Approximate values: calculated results with some random noise added.

For Pnma YAlO3(001) on C2/c Bi2Se3O10(100), approximate r2SCAN+rVV10 with HSE06 band edges gives the valence band offset (YAlO₃ relative to Bi₂Se₃O₁₀) as 0.07 eV.
Checked the approximate PBE0 metastable transition level ε(5+/6+) measured from the VBM for C on the O site in cubic diindium trioxide (remark: C_O(+6) may not be converged) and got about 1.82 eV.
The value we adopt for the approximate DFT (r2SCAN) unrelaxed work of separation of a largely disordered Zn₃Ca/amorphous Al₂O₃ stack, with 7 O/nm² at the interface (remark: a learned potential made the glass) is 2.57 J/m2.
For an InₓGa₁₋ₓP (x = 0.9375)/In₀.₉₃₇₅Al₀.₀₆₂₅As₀.₁₂₅P₀.₈₇₅ heterostructure grown on In₀.₅Al₀.₅As(001), the approximate HSE06 with spin–orbit coupling conduction band offset (In₀.₉₃₇₅Al₀.₀₆₂₅As₀.₁₂₅P₀.₈₇₅ relative to In₀.₉₃₇₅Ga₀.₀₆₂₅P) is -0.24 eV.
Within the approximate r2SCAN+rVV10 with HSE06 band edges approximation, the valence band offset (MoTe₂ relative to GeI₂) for GeI₂/MoTe₂ bilayer (remark: this method failed a lab check: barrier for holes) takes the value about 0.7 eV.
Method: approximate hybrid DFT (HSE06); property: metastable transition level ε(4+/5+) measured down from the CBM; structure: the complex formed by S on the O site and Sn on the Hf site in monoclinic hafnium(IV) oxide (No. 14) (remark: a level of S_O–Sn_Hf may be missing); value: about 5.63 eV.
The approximate DFT (r2SCAN) data give the association energy (energy cost of separating the pair) for (S_{O}–Gaᵢ)[3+] from S_{O}[0] + Gaᵢ[3+] for the complex formed by S on the O site and interstitial Ga in β-gallium sesquioxide (remark: S_O–Ga_i(+3) may not be converged) as about 0.56 eV.
Using approximate DFT (r2SCAN), we find that the upper bound for the barrier height of long-range 3-D migration for interstitial Cl diffusion in anatase titanium(IV) oxide (singly negative) is about 0.75 eV.
